Formula, Functional, Remark, Static dielectric constant
"a-Si–C–H (48 at.% Si, 38 at.% C and 14 at.% H, 2.083 g/cm3)", ML-r2SCAN, a learned potential made the glass, 9.6